# ML estimates for real and hypothetical materials (not first-principles results)

Task: estimate the ML-r2SCAN+rVV10 result for Sc(0001) on YF3(111) (β-YF3 structure) (remark: this method failed a lab check).
Answer: work of interfacial separation per unit area 1.3 J/m²

Q: What does ML-r2SCAN+rVV10 give for Mo(110) in contact with YOF(0001) (remark: this method failed a lab check)?
A: The work of interfacial separation per unit area is 0.6 J/m².

Q: What does ML-r2SCAN+rVV10 give for Ga(010) in contact with BeO(10−10) (remark: this method failed a lab check)?
A: The work of interfacial separation per unit area is 0.4 J/m².

Q: What does ML-r2SCAN+rVV10 give for Tl(0001) in contact with corundum-type Ga2O3(11−20) (remark: this method failed a lab check)?
A: The work of interfacial separation per unit area is 0.6 J/m².

Q: What does ML-r2SCAN+rVV10 give for Al(111) on MoSi-ended Mo3Si(001) (A15 structure) (remark: this method failed a lab check)?
A: The work of interfacial separation per unit area is 3.3 J/m².

Task: estimate the ML-r2SCAN+rVV10 result for Ag(001) on Si-ended Mo3Si(110) (A15 structure) (remark: this method failed a lab check).
Answer: work of interfacial separation per unit area 2.2 J/m²

Q: What does ML-r2SCAN+rVV10 give for Rh(111) in contact with NiSi2(110) (remark: this method failed a lab check)?
A: The work of interfacial separation per unit area is 4.6 J/m².

Q: What does ML-r2SCAN+rVV10 give for Zn(0001) in contact with NaF(001) (remark: this method failed a lab check)?
A: The work of interfacial separation per unit area is 0.3 J/m².